A fitted model's guesses for materials that may not exist (not calculations):

When monoclinic Mo₃Zn₂Be₄ (space group #5) is calculated with ML-r²SCAN, the resistivity ρ at 300 K is 29.2 micro-ohm cm.

We ran ML-r²SCAN on cubic ZrCd (space group #221) and found that its resistivity ρ at 300 K is 22.6 micro-ohm cm.